Surrogate-model predictions

| crystal | space group | case | method | migration barrier [eV] |
|---|---|---|---|---|
| orthorhombic disilicon dinitride oxide | - | migration of the Cl_N–V_N pair, 1+ charge state | ML-predicted r2SCAN | 4.72 |
| ZrSiO4 | I41/amd | Cl migration by the vacancy mechanism, zircon-type, on O's site, paired with a vacancy of O, charge +1 | surrogate HSE06 | 4.27 |
| hcp ruthenium | - | migration of the Al_Ru–V_Ru pair | surrogate r2SCAN | 2.07 |
| bulk 2H-tungsten diselenide | - | diffusion of interstitial phosphorus, neutral charge state | ML-r2SCAN | 1.02 |
| GaN | P63mc | Ti migration by the interstitial mechanism, wurtzite, charge +1 | ML-predicted HSE06 | 1.86 |
| diamond-cubic germanium | - | diffusion of interstitial molybdenum, 2+ charge state | estimated HSE06 | 1.17 |
| monoclinic zirconia | - | diffusion of interstitial antimony, 3+ charge state | ML-estimated r2SCAN | 2.37 |
| YF3 | Pnma | Te migration by the vacancy mechanism, orthorhombic, on F's site, paired with a vacancy of F, charge +2 | ML-r2SCAN | 1.82 |
| ZnSe | F-43m | C migration by the interstitial mechanism, zinc-blende, charge -2 | surrogate HSE06 | 1.26 |
| zircon-type hafnium silicate | - | diffusion of interstitial nitrogen, 1+ charge state | ML-estimated r2SCAN | 1.96 |
| monoclinic hafnium oxide | - | diffusion of interstitial manganese, 1+ charge state | surrogate HSE06 | 3.11 |
| orthorhombic nickel monosilicide | - | migration of the Cu_Si–V_Si pair | estimated r2SCAN | 1.66 |